Estimated by a model fitted to DFT

Within surrogate r2SCAN+rVV10, the Ti (0001)/VB (101) interface (remark: this method has passed no lab check, and failed one on pairs that react) is found to have a work of separation of 4.9 J/m².
orthorhombic KAs (001)/distorted antiperovskite Ca3AsN (100) was studied in surrogate r2SCAN+rVV10, where its work of separation equals 0.7 J/m².
face-centered cubic Rh (111)/cubic CsF (100) was studied in surrogate r2SCAN+rVV10 (remark: this method failed a lab check: work of separation), where its work of separation equals 0.5 J/m².
Imma BaAg2(011) on I4/mcm W2B(101) was studied in surrogate r2SCAN+rVV10, where its work of separation equals 2.1 J/m².
P4/mmm PdHg(101) on I4/mmm TaNi2(001) was studied in surrogate r2SCAN+rVV10, where its work of separation equals 3.2 J/m².
Within surrogate r2SCAN+rVV10, γ-Ni (111)/orthorhombic MgB4 (001) (remark: this method failed a lab check: work of separation) is found to have a work of separation of 3.6 J/m².
cubic Cs2SnCl6 (111)/trigonal BaMg2Bi2 (0001) was studied in surrogate r2SCAN+rVV10, where its work of separation equals 0.5 J/m².
orthorhombic ThSe2 (100)/cubic KMgF3 (100) was studied in surrogate r2SCAN+rVV10, where its work of separation equals 0.2 J/m².